# Machine-learning estimates for real and hypothetical materials

| Formula | Symmetry | System | Functional | Remark | Result |
|---|---|---|---|---|---|
| Ti | P63/mmc | dilute In solute | ML-r2SCAN | - | heat of solution with respect to the pure elemental solute -0.63 eV |
| orthorhombic Rb₂PtS₂(001) covered by cubic K₂O(111) | - | - | ML-r²SCAN+rVV10 with HSE06 band edges | - | VBM of K₂O relative to Rb₂PtS₂ -0.05 eV |
| SrTiO₃/AgNbO₃ heterojunction (substrate: BiSc₀.₇₅Lu₀.₂₅O₃(001)) | - | - | an ML model of a dielectric-dependent hybrid+SOC | this method failed a lab check | CBM of AgNbO₃ relative to SrTiO₃ -0.61 eV |
| Cs₇Nb₂HAuCl₁₁ | No. 15 | - | ML-HSE06 | - | estimated energy band gap 2.35 eV |
| Bi3Sc on amorphous Al2O3 | - | - | ML-r2SCAN | a learned potential made the glass; this method failed a lab check | effective workfunction Φ_eff 3.86 eV |
| amorphous Si–Se (8 at.% Si and 92 at.% Se) | - | - | ML-r²SCAN+rVV10 | a learned potential made the glass | Young modulus 11.4 GPa |
| O2CrAu2 | P4/mbm | (201) surface | ML-r2SCAN | - | WF 5.09 eV |
| Cd₂Sr₂Sb₂Te | No. 166 | interstitial H | an ML model of the study of a defect (r²SCAN, against HSE06's band edges) | further charges may be stable | defect formation energy E_f (EF at midgap, most favorable chemical potentials) 1.63 eV |
| SnHfO₄(111) surface | No. 13 | - | ML-r2SCAN | - | ionisation energy 7.16 eV |
| TiV₄Cu₁₆Si₁₄Mo | No. 221 | - | ML-r2SCAN | - | estimated energy band gap 0.00 eV |
| P-3m1 La2O3(01-11) on Pcca BiGaO3(010) | - | - | ML-r²SCAN+rVV10 with HSE06 band edges | - | VBM of La₂O₃ relative to BiGaO₃ -0.44 eV |
| ZrGa2 on 6H-SiC(000-1) | - | - | ML-r²SCAN with HSE06 band edges | this method failed a lab check | n-SBH 1.31 eV |